Estimated by a model fitted to DFT

When TiN(001) on a Na2O(111) substrate is calculated with surrogate r2SCAN+rVV10 (remark: this method failed a lab check: a work of adhesion's change between two substrates), the work of separation is 0.4 J/m². We ran surrogate r2SCAN+rVV10 on tetragonal CrO2(110) grown on TaN(11-20) [P-62m] and found that its work of separation is 1.2 J/m². When Pm-3m SmRh(110) on Fm-3m PtIn2(111) is calculated with surrogate r2SCAN+rVV10, the work of separation is 2 J/m². When orthorhombic CrB(111) grown on trigonal SrZn2As2(10-11) is calculated with surrogate r2SCAN+rVV10 (remark: this method failed a lab check: work of separation), the work of separation is 1.6 J/m². We ran surrogate r2SCAN+rVV10 on Pnma Co2Si(100) on P6/mmm La10Si8O3(10-10) and found that its work of separation is 3.8 J/m². When cubic Ir(111) grown on rhombohedral Ti5Al2C3(0001) is calculated with surrogate r2SCAN+rVV10, the work of separation is 6.2 J/m². We ran surrogate r2SCAN+rVV10 on Pnma PtSi(011) on P-3m1 BaMg2As2(10-11) (remark: this method failed a lab check: work of separation) and found that its work of separation is 1.3 J/m². When P63/mmc V2AlC(0001) on P3221 SiO2(01-11) is calculated with surrogate r2SCAN+rVV10 (remark: this method failed a lab check: work of separation), the work of separation is 2.5 J/m².